Formula  Method  Remark  Result
β-Ga$_{1.25}$Al$_{0.75}$O$_3$/β-Al$_{1.25}$In$_{0.5}$Ga$_{0.25}$O$_3$ heterojunction, strained to β-Al$_{0.75}$Ga$_{1.25}$O$_3$ (010)  an ML model of a dielectric-dependent hybrid with spin–orbit coupling  this method failed a lab check  conduction band offset (β-Al$_{1.25}$In$_{0.5}$Ga$_{0.25}$O$_3$ relative to β-Al$_{0.75}$Ga$_{1.25}$O$_3$) -0.49 eV
bilayer SeO2  ML-r2SCAN+rVV10  this method failed a lab check  separation energy per unit area 0.340 J m⁻²